Surrogate-model predictions

Compound, Method, Work of separation per unit area [J m⁻²]
P4/mmm PdHg(101) on Fm-3m Co2MnSi(211), estimated r²SCAN+rVV10, 2.75